{"formula": "Li2Mg5Al6PdO17", "sg": "P-3m1", "xc": "ML-HSE06", "estimated energy band gap [eV]": 3.68}
{"formula": "P12H12Cl6Cu2Zr", "sg": "P2_1/m", "xc": "ML-HSE06", "estimated energy band gap [eV]": 2.91}
{"formula": "Ir2Ni", "sg": "I4/mmm", "xc": "ML-HSE06", "estimated energy band gap [eV]": 0.00}
{"formula": "SI", "sg": "I2_13", "xc": "ML-HSE06", "estimated energy band gap [eV]": 2.52}
{"formula": "BaGeN2", "sg": "C2/c", "xc": "ML-HSE06", "estimated energy band gap [eV]": 3.39}
{"formula": "BaCuV2Te7", "sg": "Pnma", "xc": "ML-HSE06", "estimated energy band gap [eV]": 0.00}
{"formula": "Rb2(H6TeO6)(SO4)", "sg": "P2_1/c", "xc": "ML-HSE06", "estimated energy band gap [eV]": 5.47}
{"formula": "Ba2ScSbO6", "sg": "R-3", "xc": "ML-HSE06", "estimated energy band gap [eV]": 5.46}
{"formula": "YTlSe2", "sg": "R-3m", "xc": "an ML model of an optimally tuned hybrid with spin-orbit coupling", "estimated energy band gap [eV]": 1.87}
{"formula": "YTeIrO6", "sg": "P-1", "xc": "ML-HSE06", "estimated energy band gap [eV]": 2.87}
{"formula": "Rb2NaCe2AgCl12", "sg": "Immm", "xc": "ML-HSE06", "estimated energy band gap [eV]": 1.94}
{"formula": "RuO2(IO3)", "sg": "Pc", "xc": "ML-HSE06", "estimated energy band gap [eV]": 1.38}
{"formula": "TmGaTe2", "sg": "R-3m", "xc": "ML-HSE06", "remark": "4f levels left out", "estimated energy band gap [eV]": 0.28}
{"formula": "BaY2Ge2", "sg": "P4/mbm", "xc": "ML-HSE06", "estimated energy band gap [eV]": 0.00}
{"formula": "GdScO3", "sg": "P2/m", "xc": "ML-HSE06", "estimated energy band gap [eV]": 5.64}
{"formula": "NaGeSi2As3", "sg": "Ccce", "xc": "ML-HSE06", "estimated energy band gap [eV]": 1.61}